Surrogate-model predictions

[surrogate r2SCAN+rVV10] Al(111) on top of Sr-terminated SrZrO3(101) (remark: this method failed a lab check: a work of adhesion's change between two substrates): work of separation = 1.18 J/m²
[surrogate r2SCAN+rVV10] orthorhombic MoP2(111) on a cubic GaAs(110) substrate (remark: this method failed a lab check: work of separation): work of separation = 1.09 J/m²